Estimated by a model fitted to DFT

ML-predicted HSE06 run on polar orthorhombic HfO2 (space group Pca21), Li_Hf substitution paired with a Be_i interstitial (remark: shallow levels aren't counted) finished: thermodynamic +1/-1 level above the valence band = 1.16 eV